Estimates, from a fitted model

# ML-estimated E_g^dir [eV]; ML-estimated thermal conductivity [W/(m K)]
Ge0.8Pb0.2Se: 0.85 0.68
Co(TlP)3: 0.60 4.8
Cs2AgBiI2.69Cl3.31: 2.63 0.32